Estimated by a model fitted to DFT

LaCd (110)/Ta$_2$GaC (0001) stack; ML-estimated r2SCAN+rVV10; ideal work of separation: 3 J m-2
Tc (10$\bar{1}$1)/hexagonal CdSe (10$\bar{1}$0) stack; ML-estimated r2SCAN+rVV10 (remark: this method failed a lab check: work of separation); ideal work of separation: 1.75 J m-2